Estimates for ideal, clean interfaces

hexagonal NiAs(10$\bar{1}$0) on a rhombohedral PdCoO$_2$(01$\bar{1}$2) substrate; surrogate r2SCAN+rVV10; ideal work of separation (W$_{sep}$) 1.29 J m-2
Pt(100)/BaNiO₃(101̄0) stack; surrogate r2SCAN+rVV10 (remark: this method failed a lab check: work of separation); ideal work of separation (W$_{sep}$) 0.66 J m-2